Estimates, from a fitted model

For each compound: ML-estimated heat of formation [eV/atom]; ML-estimated volume per atom V₀ [Å³/atom]; ML-estimated bulk modulus [GPa]; ML-estimated melting temperature [K]
cubic Cs2LiGdCl6 (cesium lithium gadolinium chloride) (space group Fm-3m): -2.5 29 23 988
dihafnium nitride: -1.4 15.3 190 2890
Cu1.92O0.99N0.0468H0.0432: -0.54 12.9 100 1297
EuRh intermetallic: -0.53 22 73 1422
BHO: -1.3 10.5 12 302
cubic Zn2C (zinc carbide) (space group Fm-3m): 0.17 11.7 150 1418
ZnBi3Te3I3Br2: -0.46 35 23 775
La2SF4: -4.0 16.2 90 1723
MgTi3SeS6: -1.4 19.7 62 1386
Hf7MnN9: -1.8 11.7 230 2696
SmCo3Pd3 intermetallic: -0.33 15.4 140 1540
YAu2: -0.8 20 110 1808
Na3La2SbAs2: -1.0 28 41 1455
CoZrO3 (cobalt zirconium oxide): -2.7 11.2 170 2049
NaPd13: -0.04 15.1 170 1665
Sm2La intermetallic: -0.04 34 34 1259
LaFe2 intermetallic: 0.00 18.4 76 1260
tetragonal Ce3Si6N11 (space group P4bm): -1.6 12.1 170 2264
CeHg3 intermetallic: -0.44 24 60 1070
rhombohedral strontium fluorosilicate (space group R-3m): -3.8 11.9 63 921
RbO10 (rubidium oxide): -0.22 15.6 12 366
barium monohydride: -0.47 26 22 1039
Rb2Tb2NiO5: -2.6 16.6 80 1876
MgIr2O5: -1.4 10.8 210 1744
Li3AgTe2 (lithium silver telluride): -0.9 23 32 1088
RbGaI4: -1.0 44 10 632
InClO: -1.7 19.0 37 1362
IrSe (iridium selenide): -0.17 16.8 160 1579
rhombohedral gallium trihydride (space group R-3c): 0.18 12.8 10 257
orthorhombic AlBrO (space group Pmmn): -2.5 17.8 42 1180
Br9IrNb3O5: -1.4 24 19 667
rubidium tetrafluorobromate(III): -1.7 18.9 15 443